The following values are all machine-learning estimates of the named functional's results, rather than calculations or measurements. Some random noise has been added.

The ML-estimated r2SCAN+rVV10 data give the work of separation (relaxed separated slabs minus the joined interface, per unit area, with the impurity on its preferred side) for an overlayer of Rh(111) on Li2CO3(001) (zabuyelite structure) with 6.1 atoms of H per square nanometre at the buried interface (remark: this method failed a lab check: a work of adhesion's change between two substrates) as 0.6 J/m².
Evaluating the film-substrate work of separation (including relaxation, with the impurity remaining on the surface where it is more stable) for the Ir(111)/Al2O3(01-12) (corundum structure) junction incorporating 4.1 atoms/nm² of F (remark: not checked against measurements) with ML-estimated r2SCAN gives about 0.8 J/m².
System: Ta-ended tungsten carbide-type TaN(0001) covered first with 2.50 ML of Cl and then with K(110) (remark: not checked against measurements); functional: ML-estimated r2SCAN; relaxed work of adhesion: 0.02 J/m².
Question: For the interface between Tl(0001) and V-ended VB2(0001) (aluminium diboride structure) containing an amount of F equivalent to 0.86 ML (remark: this method has passed no lab check, and failed one on pairs that react), what is the relaxed separation work in ML-estimated r2SCAN+rVV10? Answer: about 0.6 J/m2.
Density functional theory with ML-estimated r2SCAN+rVV10 puts the relaxed film-substrate work of separation for Ag(001) on Ta2B(101) (CuAl2 structure) with Zr impurities at 1.1e15 cm⁻² trapped beneath the film (remark: this method has passed no lab check, and failed one on pairs that react) at 2.5 J/m².
Turning to Ta-ended TaN(0001) (ε-TaN structure) covered first with 2.6 atoms of N per square nanometre and then with Ag(001) (remark: this method has passed no lab check, and failed one on pairs that react), the ML-estimated r2SCAN+rVV10 relaxed separation work (lower of the values for leaving the impurity on the film or on the substrate) amounts to 2.8 J/m².
ML-estimated r2SCAN+rVV10 work of separation for Cr(110) deposited over 13.1 H atoms per square nanometre on TiSi-ended Ti5Si3(10-11) (Mn5Si3 structure) (remark: this method has passed no lab check, and failed one on pairs that react): 2.3 J/m².
Using ML-estimated r2SCAN, we find that the work of separation for a film of Ir(111) on B-ended aluminium diboride-type VB2(0001) with 1.3e15 S atoms per square centimetre at the interface (remark: not checked against measurements) is 1.00 J/m2.
Property: impurity-modified work of separation; system: Pb(111)/rhombohedral trifluoride-type AlF3(01-12) with 8.3 atoms/nm² of C between film and substrate (remark: this method failed a lab check: a work of adhesion's change between two substrates); ML-estimated r2SCAN+rVV10 value: about 0.39 J/m2.
The ML-estimated r2SCAN prediction for the relaxed work of separation (impurity left on the energetically preferred surface) of an interface holding an amount of Si equivalent to 0.60 ML between Cu(111) and NiGe(111) (MnP structure) (remark: not checked against measurements) is 1.7 J/m2.
For an overlayer of Au(001) on scheelite-type HfGeO4(001) with 7.7e14 atoms/cm² of Ti at the buried interface (remark: not checked against measurements), we find the ML-estimated r2SCAN relaxed separation energy per unit area to be 2.3 J/m².
For the Sn(100)/RuSi(110) (caesium chloride structure) interface with 7.0 Si atoms per square nanometre (remark: this method has passed no lab check, and failed one on pairs that react), the ML-estimated r2SCAN+rVV10 work of adhesion (energy per area to part the interface into relaxed surfaces, leaving the impurity where the energy is lower) is 1.46 J/m².
For Bi(0001) in contact with Sc-ended aluminium diboride-type ScB2(0001) across an interface containing 6.3 atoms of Cr per square nanometre (remark: not checked against measurements), ML-estimated r2SCAN gives the impurity-modified work of separation as 2.2 J/m2.
With ML-estimated r2SCAN+rVV10, the relaxed work of separation (impurity left on the energetically preferred surface) for Pd(111) deposited over an amount of H equivalent to 0.44 ML on Zr-ended ZrB2(0001) (aluminium diboride structure) (remark: this method has passed no lab check, and failed one on pairs that react) is 3.91 J/m².
The ML-estimated r2SCAN value of the interfacial work of separation for Mo(110)/N-ended ε-Fe2N-type Ta2N(11-21) with S at 0.12 monolayer coverage between film and substrate (remark: not checked against measurements) is 2.5 J/m².
In the ML-estimated r2SCAN description of Mg(0001)/Ti-ended Ti2AlN(0001) (211 MAX structure) with 11.1 atoms/nm² of Al between film and substrate (remark: not checked against measurements), the relaxed work of separation is 1.7 J/m².
In the ML-estimated r2SCAN description of TaN(110) (rock salt structure) coated with Cr(110), with F at an areal density of 6.1 nm^-2 at the boundary (remark: not checked against measurements), the work of separation is 1.1 J/m2.
